ML-HSE predicts that Nb3F8(0001) surface [P-3m1] (from the bulk band edges) has an ionization energy of 5.1 eV. ML-HSE predicts that Ga4Fe3BiO12(110) surface [Pna2_1] (from the bulk band edges) has an ionization energy of 7.2 eV. ML-r2SCAN+rVV10 gives YTaF8(101) surface [I2_12_12_1] (from the bulk band edges) an ionization energy of 10.8 eV. ML-r²SCAN gives the (0001) surface of BaTa2Nb2O11 [R-3m] (from the bulk band edges) an ionization energy of 5.5 eV.